{"formula": "CuGa₂/AlGaAs₂(001) interface", "xc": "ML-r2SCAN", "interface energy E_int [J/m²]": 0.74}
{"formula": "TiZn₂/GaAs(110) interface", "xc": "ML-r2SCAN", "interface energy E_int [J/m²]": 0.64}
{"formula": "Mo on CdZnTe2(110)", "xc": "ML-r2SCAN", "interface energy E_int [J/m²]": 1.54}
{"formula": "VSi₂/ZnO(0001̄) interface", "xc": "ML-r2SCAN", "interface energy E_int [J/m²]": 0.11}